Estimated by a model fitted to DFT

We ran ML-r²SCAN+rVV10 on TiSb2(112) (I4/mcm) with a Mg(0001) (P6_3/mmc) overlayer and found that its work of separation (WoS) is 1.4 J m-2.
We ran ML-r²SCAN+rVV10 on P63/mmc Tc(10-10) on R-3m RbHoSe2(10-14) (remark: this method failed a lab check: work of separation) and found that its work of separation (WoS) is 1.5 J m-2.
When Fm-3m NaH(100) on P63/mmc YCuO2(10-10) is calculated with ML-r²SCAN+rVV10, the work of separation (WoS) is 0.7 J m-2.
When I41/amd TiO2(112) on I-4 ZnGa2Se4(100) is calculated with ML-r²SCAN+rVV10, the work of separation (WoS) is 0.2 J m-2.
When Fd-3m YPt2(110) on P21/m Bi2In4S9(100) is calculated with ML-r²SCAN+rVV10 (remark: this method failed a lab check: work of separation), the work of separation (WoS) is 1.2 J m-2.
We ran ML-r²SCAN+rVV10 on Ho(10-10) (P6_3/mmc) with a Ta2AlC(0001) (P6_3/mmc) overlayer and found that its work of separation (WoS) is 3.6 J m-2.
When KLuS2(10-14) (R-3m) with a V3B2(201) (P4/mbm) overlayer is calculated with ML-r²SCAN+rVV10 (remark: this method failed a lab check: work of separation), the work of separation (WoS) is 1.3 J m-2.
We ran ML-r²SCAN+rVV10 on P63/mmc Cr2AlC(0001) on C2/c SnNb2O6(100) (remark: this method failed a lab check: work of separation) and found that its work of separation (WoS) is 1.5 J m-2.